Surrogate-model predictions

When Ba on Hf's site next to interstitial vanadium (V, which isn't a vacancy) in monoclinic HfO2 in P21/c is calculated with ML-estimated HSE06 (remark: shallow levels aren't counted), the transition level above valence band (+3/+1) is 0.74 eV.